# Neural-network predictions for real and hypothetical materials

We ran ML-DFT (r2SCAN) on Ho12Zr2Ti2Cu2Bi3Ir3 (space group R-3m) and found that its formation energy from the elements is -0.6 eV/atom.

When a SrZrO3/KNbO3 heterostructure, strained to BiSc0.75Lu0.25O3 (001) is calculated with an ML model of a dielectric-dependent hybrid + spin-orbit coupling (remark: this method failed a lab check), the valence band offset (SrZrO3 relative to KNbO3) is -0.6 eV.

We ran ML-DFT (r2SCAN) on B1 In3 Sb4 (space group No. 8) (remark: without LO-TO splitting) and found that its highest optical phonon frequency at Γ is 558 cm-1.

When Bi6 I11 K2 La5 Te12 (space group No. 1) is calculated with ML-DFT (r2SCAN), the electronic contribution to the dielectric constant from r2SCAN is 7.5.

When amorphous Si–Ba–O–N (33.7 at.% Si, 5.5 at.% Ba, 36.5 at.% O and 24.3 at.% N) is calculated with ML-r²SCAN+rVV10 (remark: a learned potential made the glass), the Young's modulus is 104 GPa.

We ran ML-hybrid DFT (HSE06) on Sn at the In position (Sn_In) in indium nitride (InN) (space group No. 186) (remark: further charges may be stable) and found that its (+/0) thermodynamic transition level above the valence band edge is 0.6 eV.

We ran ML-DFT (r2SCAN) on a PdAs2/AlGaN2 (10-10) stack and found that its specific interfacial energy is 2.2 J/m².

When Ba3GeAs4 (space group Pnma) is calculated with ML-hybrid DFT (HSE06), the estimated bandgap is 1.2 eV.

When the TaSe2/1L-WSe2 contact is calculated with ML-r²SCAN+rVV10 with HSE06 band edges (remark: this method failed a lab check), the n-SBH is 1.8 eV.

We ran ML-r²SCAN+rVV10 on Cd1 Cl3 H3 O1 (space group No. 10) (remark: without LO-TO splitting) and found that its highest optical phonon frequency at Γ is 3588 cm-1.

When R-3 BaSnF6(10-10) on Pnma Sr2Sn(100) is calculated with ML-r²SCAN+rVV10 (remark: this method failed a lab check), the interface separation energy is 1.8 J/m².

When NaTaO3/KNbO3 on La0.5Bi0.5AlO3(001) is calculated with an ML model of a dielectric-dependent hybrid + spin-orbit coupling (remark: this method failed a lab check), the valence band offset (NaTaO3 relative to KNbO3) is -0.3 eV.